Approximate values: calculated results with some random noise added.

System: the Si–Fe complex (SiGa–FeGa) in beta-Ga2O3; functional: approximate PBE0; E(+2/+1) - E_VBM: about 0.2 eV.
The table lists the approximate HSE06 E(+1/-1) - E_VBM for the O–N complex (OAs–NAs) in zincblende GaAs (F-43m, #216) (remark: the host may rearrange around N_As–O_As(-1)) as 1.1 eV.
Entry for the Ca–C complex (CaZr–CO) in monoclinic ZrO2 (remark: the host may rearrange around C_O–Ca_Zr(+2); the host may rearrange around C_O–Ca_Zr(+1)): approximate HSE06 E(+2/+1) - E_VBM = 3.35 eV.
Result for the Ti–N complex (TiHf–NO) in Hf1 O4 Si1 (I41/amd, #141), approximate HSE06 level, E(-2/-3) - E_VBM: 6.75 eV.
With the approximate r2SCAN functional, the E(0/-2) - E_VBM for the H–P complex (H_i–P_Si) in β-Si3N4 works out to 3.6 eV.
The short answer is that the approximate PBE0 E(+1/0) - E_VBM for the vacancy–Li complex (VO–LiMg) in B1 MgO is about 4.1 eV.
At the approximate HSE06 level, the E(+1/0) - E_VBM for the Ti–Mg complex (TiIn–MgIn) in bixbyite In2O3 (Ia-3, #206) is about 0.51 eV.
The E(+2/0) - E_VBM obtained with approximate r2SCAN for the Te–S complex (TeAs–SAs) in zincblende GaAs (F-43m, #216) (remark: the host may rearrange around S_As–Te_As(0)) is 1.2 eV.
For the E(+4/+2) - E_VBM of the Y–N complex (YHf–NO) in Hf1 O2 (Pca21, #29) (remark: N_O–Y_Hf(+4) has rearranged away from the named sites; N_O–Y_Hf(+4) may not be converged), approximate HSE06 yields 1.04 eV.
The approximate HSE06 prediction for the E(+2/+1) - E_VBM of the O–O complex (OC–OC) in diamond (C) is 1.26 eV.
Based on approximate HSE06, the E(+1/0) - E_VBM for the vacancy–Ta complex (VHf–TaHf) in ordered Hf0.5Zr0.5O2 (Pc, #7, alloy in an ordered configuration) (remark: the host may rearrange around Ta_Hf–v_Hf(+1); the host may rearrange around Ta_Hf–v_Hf(0)) is estimated at about 1.2 eV.
